According to ML-DFT-r2SCAN, Zr and Tl on each other's sites in ZrTl$_{2}$CuO$_{6}$ (Cm, no. 8) (charge: 0) has an energy to exchange two nearby atoms of 0.2 eV.
At the ML-DFT-r2SCAN level, the MgO$_{2}$ (310) surface (C2/m, no. 12) shows a surface energy of 0.8 J/m2.